Output of a DFT surrogate (not calculations):

Q: What does ML-HSE06 hybrid DFT give for orthorhombic Se₂SO₄F₆ (space group P2₁2₁2₁, #19)?
A: The ion-clamped dielectric constant is 2.37.

Q: What does ML-r2SCAN meta-GGA give for cubic Ag-Zn-Al compound Ag₄ZnAl₃ (space group F-43m, #216)?
A: The predicted electronic band gap is 0.00 eV.

Q: What does ML-r2SCAN meta-GGA give for a neutral Zr vacancy in ZrPd2Si (space group R-3m) (Zr-rich)?
A: The ΔEf is 2.64 eV.

Task: estimate the ML-r2SCAN with HSE06 band edges result for Al on Si's site in MgSiAs2 (space group I-42d) (in the growth that favours it most) (remark: further charges may be stable).
Answer: defect formation energy at mid-gap 0.30 eV

Q: What does ML-r2SCAN meta-GGA give for tetragonal magnesium hafnium ruthenium nitride Mg₁₅Hf₁₆RuN₃₂ (space group P-4m2, #115)?
A: The CBM effective mass is 0.58 mₑ.

Task: estimate the ML-HSE06 hybrid DFT result for monoclinic Sr₈RhSi₂O₁₄ (space group C2, #5).
Answer: ion-clamped dielectric constant 3.44

Q: What does ML-r2SCAN+rVV10 give for the Re-terminated ReB₂(0001) (rhenium diboride type)–Cu(001) interface (remark: this method failed a lab check)?
A: The ideal work of separation is 4.07 J/m^2.

Q: What does ML-HSE06 hybrid DFT give for cubic palladium aluminum molybdenum oxide Pd₄Al₆MoO₁₆ (space group I-43m, #217)?
A: The ion-clamped dielectric constant is 3.56.

Q: What does ML-r2SCAN meta-GGA give for monoclinic Mg-Pd-Pt compound Mg₂₄Pd₅Pt₁₅ (space group P2₁/c, #14)?
A: The E_f is -0.78 eV/atom.

Task: estimate the ML-HSE06 + spin-orbit coupling result for the GeSn (Sn content 12.5%)–AlAsP (P content 25%) heterointerface grown on Si₀.₆₂₅Ge₀.₃₇₅(001) (remark: this method failed a lab check).
Answer: valence band lineup (first layer measured from the second layer) 1.62 eV

Task: estimate the ML-r2SCAN meta-GGA result for Ta3Cu on amorphous HfSiO4 (remark: a learned potential made the glass; this method failed a lab check).
Answer: gate electrode EWF 4.16 eV

Task: estimate the ML-r2SCAN meta-GGA result for ThMgAl44In14 (space group P2).
Answer: predicted electronic band gap 0.00 eV

Task: estimate the ML model of a learned potential result for melt-quenched amorphous (Al₂O₃)₀.₅₅(SiO₂)₀.₃₄₁(SrO)₀.₁₀₉.
Answer: density 2.88 g cm⁻³

Task: estimate the ML-r2SCAN meta-GGA result for cubic radium barium tungsten oxide Ra₂BaWO₆ (space group Fm-3m, #225).
Answer: average linear thermal expansivity at T = 300 K 10.3 ×10⁻⁶ K⁻¹

Q: What does ML-r2SCAN+rVV10 give for tetragonal rubidium lithium cadmium selenide RbLiCdSe₂ (space group I-4m2, #119)?
A: The predicted electronic band gap is 2.04 eV.

Q: What does ML-r2SCAN+rVV10 give for tetragonal Cu-Al compound CuAl₅ (space group P4/mmm, #123)?
A: The predicted electronic band gap is 0.00 eV.

Q: What does an ML model of a dielectric-dependent hybrid + spin-orbit coupling give for the β-Al₀.₇₅In₀.₅Ga₀.₇₅O₃–β-(Al₀.₆₂₅Ga₀.₃₇₅)₂O₃ heterointerface grown on β-Al₀.₇₅In₀.₅Ga₀.₇₅O₃(001) (remark: this method failed a lab check)?
A: The conduction band lineup (second layer measured from the first layer) is 0.89 eV.

Q: What does ML-r2SCAN meta-GGA give for a (110)-oriented tetragonal scandium tantalum carbide ScTa₄C₅ surface (space group I4/m, #87)?
A: The WF is 3.11 eV.

Task: estimate the ML model of a dielectric-dependent hybrid + spin-orbit coupling result for the β-AlGaO₃–β-Ga₂O₃ heterointerface grown on β-Al₀.₅Ga₁.₅O₃(001) (remark: this method failed a lab check).
Answer: conduction band lineup (second layer measured from the first layer) -0.95 eV

Q: What does ML-r2SCAN meta-GGA give for a (100)-oriented monoclinic lithium bismuth sulfide LiBiS₂ surface (space group C2/c, #15)?
A: The DFT-r2SCAN adsorption energy of atomic hydrogen is 0.81 eV.

Task: estimate the ML-r2SCAN meta-GGA result for Si(100) covered by W₅Si₃, with As segregated at the interface.
Answer: specific interface energy γi 1.43 J/m^2

Q: What does ML-HSE06 hybrid DFT give for orthorhombic Ba₁₂Ca₃Hf₅Sn₁₀O₄₅ (space group Imm2, #44)?
A: The predicted electronic band gap is 4.54 eV.

Task: estimate the ML-r2SCAN+rVV10 result for a tetragonal K₂PtCl₄(111)/orthorhombic Ca₂Si(100) stack (remark: this method failed a lab check).
Answer: ideal work of separation 1.21 J/m^2

Task: estimate the ML-HSE06 hybrid DFT result for Cl_Se in rhombohedral ordered CdSe₀.₂₅S₀.₇₅ (space group R3m, #160) (remark: further charges may be stable).
Answer: (0/+1) charge transition level above the VBM 1.70 eV